# Predictions of a model fitted to DFT for materials that may not exist (not first-principles results)

At the ML-r2SCAN meta-GGA level, a Cd₃Be₂O₅(100) slab in P4₂/mnm shows an ionization potential of 5.80 eV.

According to ML-r2SCAN meta-GGA, the (10-14) surface of Zr26SnO54 in R-3m has an ionization potential of 6.45 eV.

At the ML-r2SCAN+rVV10 level, the (100) surface of CuBe2Ge2N5 in Cmc21 shows an ionization potential of 5.55 eV.

According to ML-r2SCAN+rVV10, a C₁₈H₂₀N₆O₆(010) slab in P1̄ has an ionization potential of 5.47 eV.

According to ML-r2SCAN+rVV10, an O(101̄1) slab in P3₁21 has an ionization potential of 6.93 eV.

At the ML-r2SCAN+rVV10 level, a BaCaVCrF₉(102̄) slab in P2₁/c shows an ionization potential of 4.08 eV.

At the ML-r2SCAN meta-GGA level, the (010) surface of PtGeO in Pca21 shows an ionization potential of 5.99 eV.

According to ML-r2SCAN+rVV10, a V₂O₅(100) slab in C2/m has an ionization potential of 8.89 eV.

According to ML-r2SCAN+U+rVV10, a KNi₂AlO₆(0001) slab in P6₃/m has an ionization potential of 3.97 eV.

According to ML-r2SCAN meta-GGA, the (101) surface of Li3Be2NbCd4O9 in C2 has an ionization potential of 3.87 eV.

According to ML-r2SCAN meta-GGA, a Cu₃BaGaGeO₆(100) slab in C2 has an ionization potential of 4.30 eV.

According to ML-r2SCAN+rVV10, the (101) surface of AlSb3Te6 in P21/m has an ionization potential of 4.80 eV.

According to ML-r2SCAN+rVV10, a N₃S₃F₃(011̄2) slab in R3̄ has an ionization potential of 7.05 eV.

According to ML-r2SCAN+rVV10, a SnSeS(011̄4) slab in P3m1 has an ionization potential of 6.15 eV.

At the ML-r2SCAN meta-GGA level, the (0001) surface of LiLuAl4C4 in P-3m1 shows an ionization potential of 2.51 eV.

According to ML-r2SCAN+rVV10, the (11-20) surface of Zn4TeSe3 in R3m has an ionization potential of 5.56 eV.

According to ML-r2SCAN meta-GGA, a Tm₂Si₉B₃₆C(401̄) slab in Cm (remark: 4f levels left out) has an ionization potential of 4.60 eV.

According to ML-r2SCAN meta-GGA, an Al₁₆WTe₈Se₃₁(010) slab in Cm has an ionization potential of 5.34 eV.

At the ML-r2SCAN+rVV10 level, a HgSe(011̄2) slab in P3₁21 shows an ionization potential of 5.71 eV.

At the ML-r2SCAN+rVV10 level, a ScSeBr(101) slab in Pnma shows an ionization potential of 6.36 eV.

At the ML-r2SCAN meta-GGA level, a K₂CeSi₃O₉(010) slab in P1 shows an ionization potential of 5.44 eV.

According to ML-r2SCAN+D4, a Cu₃TaTeS₃(011̄8) slab in R3m has an ionization potential of 4.76 eV.

At the ML-r2SCAN+U+rVV10 level, a Cs₂La₂Si₃O₁₀(001) slab in I4/mmm shows an ionization potential of 3.98 eV.

According to ML-r2SCAN+rVV10, the (001) surface of Tl2TcI4Br2 in C2/m has an ionization potential of 5.98 eV.

At the ML-r2SCAN meta-GGA level, a K₂MgSnTe₄(110) slab in I4̄2m shows an ionization potential of 3.63 eV.

At the ML-r2SCAN meta-GGA level, a Ho₂O₂Se(011̄1) slab in P3̄m1 (remark: 4f levels left out) shows an ionization potential of 4.98 eV.

According to ML-r2SCAN+rVV10, a LiMgBr₃(101) slab in Pnma has an ionization potential of 7.15 eV.

According to ML-r2SCAN+rVV10, a PrBi₃Se₆(011̄2) slab in R3̄m (remark: 4f levels left out) has an ionization potential of 5.37 eV.

According to ML-r2SCAN+D4, a Bi₂Ba₂Te₅(101̄2) slab in P3̄m1 has an ionization potential of 4.68 eV.

At the ML-r2SCAN meta-GGA level, the (10-3) surface of ScAlPd3O9 in P-1 shows an ionization potential of 6.57 eV.

At the ML-r2SCAN+rVV10 level, a BaZnTi₂N₄(010) slab in Ama2 shows an ionization potential of 3.52 eV.

At the ML-r2SCAN+rVV10 level, a KZrS₂F(001) slab in P2₁/m shows an ionization potential of 5.70 eV.